{"formula": "amorphous As40Se54S6", "xc": "ML-r2SCAN+rVV10", "remark": "a learned potential made the glass", "Young's modulus [GPa]": 14.9}
{"formula": "Pt3Sn4Se4", "sg": "#2", "case": "Se-on-Sn antisite defect (Se_Sn)", "xc": "ML-r2SCAN with HSE06 band edges", "remark": "further charges may be stable", "transition level above valence band (+1/0) [eV]": 0.21}
{"formula": "PtGe/diamond(001) Schottky contact", "xc": "ML-r2SCAN with HSE06 band edges", "remark": "this method failed a lab check", "electron barrier [eV]": 4.65}
{"formula": "titanite-type CaAlSiO4F", "case": "Al vacancy (V_Al)", "xc": "ML-DD-RSH-CAM", "remark": "further charges may be stable", "transition level above valence band (+1/0) [eV]": 1.98}
{"formula": "H in Cu at 500 K", "xc": "ML-r2SCAN", "free energy of segregation to grain boundaries [eV]": -0.22}
{"formula": "Ir3Ta2Te", "sg": "#62", "case": "(001) slab", "xc": "ML-r2SCAN+rVV10", "surface energy [J/m2]": 0.21}
{"formula": "Sr2Rh3S8", "sg": "C2/m", "xc": "ML-HSE06", "predicted band gap [eV]": 0.04}
{"formula": "RhAs2O6", "sg": "#12", "xc": "ML-HSE06", "electronic permittivity": 4.63}
{"formula": "Lu3Sr/HfSiO4", "xc": "ML-r2SCAN", "remark": "a learned potential made the glass", "unrelaxed work of separation [J/m²]": 2.93}
{"formula": "InxGa1−xSb (x = 0.875)/CdxMg1−xTe (x = 0.75) heterostructure, pseudomorphic on MgS0.0625Te0.9375(001)", "xc": "ML-HSE06 + spin-orbit coupling", "remark": "this method failed a lab check", "hole barrier from the first layer into the second [eV]": 0.89}
{"formula": "HfVGa5", "sg": "#123", "xc": "ML-r2SCAN", "plasma frequency [eV]": 4.05}
{"formula": "CuNbO3(CO2)", "sg": "#99", "xc": "ML-r2SCAN+rVV10", "remark": "without LO-TO splitting", "top optical phonon [cm-1]": 1586}